Estimated by a model fitted to DFT

With surrogate HSE06, we obtain for the indium vacancy next to an extra, interstitial nickel atom in zinc-blende InP (remark: shallow levels aren't counted) a transition level above valence band (+1/0) of 0.16 eV.

Calculations on interstitial sodium beside strontium substituting for zirconium in monoclinic ZrO2 (P21/c) with estimated HSE06 (remark: shallow levels aren't counted) yield a thermodynamic charge transition level (+1/-1) from the valence band of 1.16 eV.

With ML-predicted HSE06, we obtain for tellurium on the silicon site next to interstitial chromium in silicon (remark: shallow levels aren't counted) a transition level above valence band (+2/+1) of 0.47 eV.

Calculations on the B_Al-La_Al pair in alpha-Al2O3 (R-3c) with surrogate HSE06 (remark: shallow levels aren't counted) yield a transition level above valence band (0/-2) of 7.16 eV.

Calculations on one Ni atom in place of a host Hf atom next to the Fe-on-Hf substitution in polar orthorhombic HfO2 with ML-HSE06 (remark: shallow levels aren't counted) yield a (+1/0) level measured from the valence band maximum of 0.86 eV.

Calculations on the first-neighbour pair formed by Cd on the Si sublattice and Ba occupying one Zr site in zircon, ZrSiO4 with ML-predicted HSE06 (remark: shallow levels aren't counted) yield a ε(0/-1) − E_V of 1.53 eV.

Calculations on a nearest-neighbor pair of titanium replacing a tungsten atom and strontium on the tungsten site in bulk 2H-WS2 with ML-estimated HSE06 (remark: shallow levels aren't counted) yield a position of the -1/-2 level above the VBM of 0.85 eV.

Calculations on Te on Si's site next to interstitial Li in 4H-SiC with ML-estimated HSE06 (remark: shallow levels aren't counted) yield a transition level above valence band (+3/+1) of 1.51 eV.

With estimated HSE06, we obtain for the Re_W-Sn_W pair in 2H-WSe2 (remark: shallow levels aren't counted) a thermodynamic charge transition level (0/-1) from the valence band of 0.31 eV.

With ML-predicted HSE06, we obtain for the Be_i defect directly beside a single Cl atom replacing O in cassiterite (SnO2) (remark: shallow levels aren't counted) a location of ε(+3/+1) above the valence band edge of 2.7 eV.

With ML-HSE06, we obtain for a complex of a potassium interstitial and an extra, interstitial potassium atom in zinc-blende GaAs (remark: shallow levels aren't counted) a +2/0 level, VBM-referenced of 1.31 eV.

Calculations on a complex of Br at a Se site and La on the Zn site in zinc-blende ZnSe with surrogate HSE06 (remark: shallow levels aren't counted) yield a transition level above valence band (+2/0) of 2.27 eV.